# Predictions of a model fitted to DFT for real and hypothetical materials (not simulated directly)

At the ML model of a dielectric-dependent hybrid+SOC level, the junction between La<sub>0.5</sub>Bi<sub>0.5</sub>Sc<sub>0.25</sub>Lu<sub>0.75</sub>O<sub>3</sub> and KNbO<sub>3</sub> on a (001) Ba<sub>0.5</sub>Pb<sub>0.5</sub>TiO<sub>3</sub> substrate (remark: this method failed a lab check) shows a valence band offset (La<sub>0.5</sub>Bi<sub>0.5</sub>Sc<sub>0.25</sub>Lu<sub>0.75</sub>O<sub>3</sub> relative to KNbO<sub>3</sub>) of 1.0 eV.
At the ML model of a dielectric-dependent hybrid+SOC level, the junction between BaGeO<sub>3</sub> and SrHfO<sub>3</sub> on a (001) LaInO<sub>3</sub> substrate (remark: this method failed a lab check) shows a valence band offset (BaGeO<sub>3</sub> relative to SrHfO<sub>3</sub>) of 0.7 eV.
According to an ML model of a dielectric-dependent hybrid+SOC, Sr0.5Ca0.5SnO3/AgNbO3 on La0.5Y0.5Ga0.5Sc0.5O3(001) (remark: this method failed a lab check) has a valence band offset (Sr<sub>0.5</sub>Ca<sub>0.5</sub>SnO<sub>3</sub> relative to AgNbO<sub>3</sub>) of -1.6 eV.
According to an ML model of a dielectric-dependent hybrid+SOC, the junction between Ba<sub>x</sub>Pb<sub>1−x</sub>HfO<sub>3</sub> (x = 0.5) and Ba<sub>x</sub>Pb<sub>1−x</sub>TiO<sub>3</sub> (x = 0.5) on a (001) KNbO<sub>3</sub> substrate (remark: this method failed a lab check) has a valence band offset (Ba<sub>0.5</sub>Pb<sub>0.5</sub>HfO<sub>3</sub> relative to Ba<sub>0.5</sub>Pb<sub>0.5</sub>TiO<sub>3</sub>) of -0.3 eV.